These calculated values have been blurred a little, so none is exact

zircon, ZrSiO4, Al on Si's site next to N on O's site | approximate HSE06 | binding energy for Al_Si(-1) + N_O(0) → Al_Si–N_O(-1) -0.09 eV
monoclinic ZrO2 (P21/c), Y occupying one Zr site paired with substitutional N on the O site at nearest-neighbour distance | approximate HSE06 | binding energy (positive if they attract) (N_O(-1) + Y_Zr(-1) → N_O–Y_Zr(-2)) -0.08 eV
wurtzite GaN, Mg_Ga-S_N pair | approximate HSE06 | binding energy for E_F pinned at the conduction band's bottom 0.69 eV
baddeleyite-type HfO2, vacancy left by a missing O atom with the Hf monovacancy as its nearest neighbour | approximate HSE06 (remark: the host may rearrange around v_Hf–v_O(+1); the host may rearrange around v_Hf(-1)) | energy gain upon v_Hf(-1) + v_O(+2) → v_Hf–v_O(+1) 1.82 eV
HfZrO4 (Pc), Si on Hf's site next to W on Hf's site, an ordered alloy | approximate HSE06 (remark: some electrons of Si_Hf–W_Hf(-3) may be the host's own; some electrons of Si_Hf(-2) may be the host's own) | binding energy (positive if they attract) (Si_Hf(-2) + W_Hf(-1) → Si_Hf–W_Hf(-3)) -0.24 eV
α-quartz SiO2, complex of aluminum in place of one silicon atom and magnesium replacing a silicon atom | approximate HSE06 (remark: the host may rearrange around Al_Si–Mg_Si(+2); the host may rearrange around Mg_Si(+1); a lower state of Mg_Si(+1) may be missing) | binding energy (positive if they attract) (Al_Si(+1) + Mg_Si(+1) → Al_Si–Mg_Si(+2)) 1.95 eV
cubic GaAs, substitutional S on the As site paired with substitutional C on the As site at nearest-neighbour distance | approximate HSE06 | binding energy (positive if they attract) (Fermi level at the conduction band's bottom) 0.19 eV
cubic BN, V_B defect directly beside a single N vacancy | approximate HSE06 (remark: v_N can rearrange into a lower defect) | pair binding energy (v_B(0) + v_N(+2) → v_B–v_N(+2)) 3.3 eV
bixbyite In2O3, nearest-neighbour configuration of Zn substituting for In and Sn substituting for In | approximate HSE06 | reaction energy gain for Sn_In(+1) + Zn_In(0) → Sn_In–Zn_In(+1) -0.18 eV
InGaZnO4 (P2/m), W_In-Zn_Ga complex, an ordered alloy | approximate HSE06 (remark: W_In(+3) may not be converged) | complex binding energy, W_In(+3) + Zn_Ga(-1) → W_In–Zn_Ga(+2) 0.82 eV
alpha-Al2O3 (R-3c), Cl in place of one O atom next to an extra, interstitial O atom | approximate HSE06 | energy lowering upon pairing, Cl_O(+1) + O_i(-2) → Cl_O–O_i(-1) 1.71 eV
bixbyite Y2O3, vacancy of O next to a vacancy of Y | approximate HSE06 (remark: the host may rearrange around v_O–v_Y(+3); the host may rearrange around v_Y(+1)) | stabilization energy of the pair in v_O(+2) + v_Y(+1) → v_O–v_Y(+3) 1.17 eV